Machine-learning estimates (not first-principles results):

Formula; Method; Remark; Energy of formation (E_form) [eV/atom]
amorphous Ge49Sc29Al22 oxynitride with 7% N; ML-r2SCAN meta-GGA; a learned potential made the glass; -2.61
amorphous As28Sb13Te59; ML-r2SCAN+D3; a learned potential made the glass; 0.08
amorphous Si58Sr42 oxynitride with 36% N; ML-r2SCAN meta-GGA; a learned potential made the glass; -2.42
a-Pt-As-Te-Si (34 at.% As, 17 at.% Te and 7 at.% Si, balance Pt); ML-r2SCAN+D3; a learned potential made the glass; -0.84
a-As-S (38 at.% S, balance As); ML-r2SCAN+D3; a learned potential made the glass; 0.02
a-S-As-Ge (34 at.% As and 29 at.% Ge, balance S); ML-r2SCAN+D3; a learned potential made the glass; -0.07
a-As-Ga-Se-Si (25 at.% Ga, 23 at.% Se and 5 at.% Si, balance As); ML-r2SCAN+D3; a learned potential made the glass; -0.29
a-Se-Si-Te (12 at.% Si and 6 at.% Te, balance Se); ML-r2SCAN+D3; a learned potential made the glass; -0.08
amorphous lanthanum silicon aluminum oxide (La0.5Si0.34Al0.16O1.67); ML-r2SCAN meta-GGA; a learned potential made the glass; -3.41
a-ScAlTaON (21 at.% Sc, 10.7 at.% Al, 6.5 at.% Ta, 58.1 at.% O and 3.7 at.% N); ML-r2SCAN meta-GGA; a learned potential made the glass; -3.19
a-SiLaMgON (14.8 at.% Si, 14.4 at.% La, 10.8 at.% Mg, 55.8 at.% O and 4.2 at.% N); ML-r2SCAN meta-GGA; a learned potential made the glass; -3.12
amorphous yttrium silicon oxide (Y0.66Si0.34O1.67); ML-r2SCAN meta-GGA; a learned potential made the glass; -3.47
a-S-As-Sb (40 at.% As and 13 at.% Sb, balance S); ML-r2SCAN+D3; a learned potential made the glass; -0.05
amorphous Ge43Sb22As9Se26; ML-r2SCAN+D3; a learned potential made the glass; -0.02
a-SiTiTaON (27.2 at.% Si, 3.7 at.% Ti, 2.7 at.% Ta, 62.5 at.% O and 4 at.% N); ML-r2SCAN meta-GGA; a learned potential made the glass; -2.80
amorphous Ge13Se73Te14; ML-r2SCAN+D3; a learned potential made the glass; -0.01